Estimates, from a fitted model

For each compound: ML-estimated Poisson's ratio; ML-estimated hardness [GPa]; ML-estimated formation enthalpy [eV/atom]; ML-estimated volume per atom [Å³]
Hf₃Ta₂H₄C₅N₁₂ 0.32, 6.2, -0.65, 13.6
Cs3Dy3CoF15 0.29, 2.60, -3.63, 17.2
Zn₅Ge 0.31, 2.96, -0.02, 16.0
Na2P3H27O8 0.29, 1.12, -0.76, 10.0
Ce₃EuNi₁₅ 0.31, 5.1, -0.32, 14.3
LuNi 0.34, 3.20, -0.44, 18.7
VGe2 0.18, 7.1, -0.17, 14.9
V3C2 0.24, 20.5, -0.58, 9.9
DyCoS3 0.27, 4.41, -1.39, 17.9
F₂ 0.27, 0.52, -0.22, 15.2
Mg₃IrC₃N₃ 0.30, 7.0, -0.39, 13.3
HZnOCl 0.31, 1.49, -1.42, 14.7
tin(IV) chloride 0.28, 0.56, -1.07, 32
Ti₂CSe 0.20, 7.0, -1.21, 13.4
TbTlNi₄ 0.33, 5.01, -0.34, 14.7
Tb₀.₅Sm₀.₅ 0.28, 0.63, -0.05, 32